Pm-3m ScRh3(100) on Pnma SrRuO3(010) by ML-r2SCAN+rVV10 (remark: this method failed a lab check) -> separation work 4.34 J/m2
Im-3m Na(110) on Fdd2 Sr3As4(010) by ML-r2SCAN+rVV10 (remark: this method failed a lab check) -> separation work 0.61 J/m2
I-42d SiO2(001) on I-42d CaGeN2(100) by ML-r2SCAN+rVV10 (remark: this method failed a lab check) -> separation work 2.93 J/m2
R-3m RbDyO2(10-14) on Cmc21 Si2N2O(110) by ML-r2SCAN+rVV10 (remark: this method failed a lab check) -> separation work 1.89 J/m2